Estimated by a model fitted to DFT

## ZnSnO3(11-20) with a LaTaO4(100) overlayer
ML-predicted r2SCAN+rVV10 results
separation work: 1.4 J m-2

## DyH2(111) with a HfRu(110) overlayer
ML-predicted r2SCAN+rVV10 results
separation work: 2.35 J m-2

## tetragonal YSi2(001) with an Os(10-10) overlayer
ML-predicted r2SCAN+rVV10 results
separation work: 4.7 J m-2

## BaWO4(112) with a SrN2O6(100) overlayer
ML-predicted r2SCAN+rVV10 results
separation work: 0.77 J m-2

## Pm-3m ScAl3(111) on P42/ncm AuI(001)
ML-predicted r2SCAN+rVV10 results
remark: this method failed a lab check: work of separation
separation work: 0.41 J m-2

## BiFeO3(11-20) with a Ti3AlN(110) overlayer
ML-predicted r2SCAN+rVV10 results
remark: this method failed a lab check: work of separation
separation work: 4.72 J m-2

## Al(111) with a Ba2Nb5O9(001) overlayer
ML-predicted r2SCAN+rVV10 results
separation work: 1.13 J m-2

## Ag(111) on SiO2(100) (rutile structure)
ML-predicted r2SCAN+rVV10 results
remark: this method failed a lab check: a work of adhesion's change between two substrates
ideal work of separation (W_sep): 0.45 J m-2

## Cmcm Fe3Al2Si4(010) on Pm-3m NiAl(110)
ML-predicted r2SCAN+rVV10 results
separation work: 2.71 J m-2

## HfSe3(101) with a Sb2S3(100) overlayer
ML-predicted r2SCAN+rVV10 results
separation work: 0.41 J m-2

## Ca(001) on Al-ended Ti2AlN(0001) (211 MAX structure)
ML-predicted r2SCAN+rVV10 results
remark: this method has passed no lab check, and failed one on pairs that react
ideal work of separation (W_sep): 1.57 J m-2

## LuIr2(100) with a NiSi2(110) overlayer
ML-predicted r2SCAN+rVV10 results
separation work: 3.52 J m-2

## LaBi(100) with a MgCu2(110) overlayer
ML-predicted r2SCAN+rVV10 results
separation work: 1.59 J m-2

## AlGaAs2(100) [zincblende (110)] with a PdCoO2(01-15) overlayer
ML-predicted r2SCAN+rVV10 results
remark: this method failed a lab check: work of separation
separation work: 2.03 J m-2

## Y2BiO2(101) with a Ru(0001) overlayer
ML-predicted r2SCAN+rVV10 results
separation work: 1.91 J m-2

## Fm-3m Ag(110) on R-3m AgScO2(0001)
ML-predicted r2SCAN+rVV10 results
remark: this method failed a lab check: work of separation
separation work: 1.71 J m-2